formula & space group & theory & remark & result \\
\hline
TbMn$_2$ & Cmcm & ML-DFT-r2SCAN & - & bulk modulus 55 GPa \\
43.7SrO-41.4SiO$_2$-14.9La$_2$O$_3$ glass (mol%) & - & ML-r2SCAN+rVV10 & a learned potential made the glass & formation energy -3.37 eV/atom \\
SrBeZr$_2$P$_4$ & Cmcm & ML-DFT-r2SCAN & - & energy of formation -1.19 eV per atom \\
CoC$_4$Te$_4$·6H$_2$O & P2$_1$/c & ML-r2SCAN+U+rVV10 & - & hole mass 2.70 m_e \\